Estimates, from a fitted model

For each compound: ML-estimated C_12 [GPa]; ML-estimated bulk modulus [gigapascals]; ML-estimated formation enthalpy [eV/atom]; ML-estimated thermal conductivity [W/(cm K)]
Al0.48Sn0.32Co6.32W0.88 is 164, 207, -0.07, 0.117
cesium calcium iodide (CsCaI3) is 7.7, 13.1, -1.87, 0.0057
N4Ti3 is 136, 252, -1.55, 0.071
Tm0.4Dy0.6 is 28.8, 42.7, -0.07, 0.090
Te4La5 is 25.3, 54, -1.59, 0.0329
Mg0.25Nb0.75PbO3 is 73, 99, -2.29, 0.0127
aluminum monoselenide (AlSe) is 28.4, 30.1, -0.98, 0.143
YbGe3 [Pm-3m, cubic] is 40.0, 74, -0.45, 0.199
Ta0.91Fe0.09 is 150, 207, -0.02, 0.210
YbSi6 is 44.8, 100, -0.19, 0.136
RhCoCr is 158, 207, -0.04, 0.282
Ru2Eu is 90, 134, -0.13, 0.129
Ho0.8Pt0.2 [P6_3/mmc, hexagonal] is 43.6, 59, -0.65, 0.0162
Ga3Si2Ag19S18 is 42.3, 48.6, -0.37, 0.00277
In10Ag2Hg3Te19 is 25.3, 28.8, -0.33, 0.0066
Rh2Cd3F12 is 43.1, 70, -2.09, 0.0175
GaPSe4 is 5.0, 25.0, -0.41, 0.0203
BiV9Sb6 is 48.9, 78, -0.24, 0.0253
Sr0.25Ba0.75ClF is 26.9, 46.4, -3.63, 0.0144
SLi0.12Ag1.88 is 50.0, 56, -0.18, 0.00306
Ga8MnCe2 is 42.9, 82, -0.47, 0.166
CdH2 is 24.7, 28.4, 0.17, 0.0370
Ba0.5Sr0.5O is 51, 82, -2.94, 0.0245
V3Ge7 is 51, 130, -0.16, 0.065
RhCsF4 is 30.2, 44.6, -2.29, 0.0149
CoNi3Si4 is 164, 171, -0.46, 0.363
Tm0.95Ce0.05 is 31.9, 45.3, -0.07, 0.095
Ga0.05V2Al18Ge2 is 59, 94, -0.14, 0.146
Hg2Ho3Br9Cl2 is 12.7, 18.6, -1.77, 0.0051
K2SBr6 [Fm-3m, cubic] is 13.2, 16.7, -0.92, 0.0072
RhCrMn is 106, 150, -0.20, 0.159
LiBrO3 is 19.1, 30.4, -0.74, 0.0143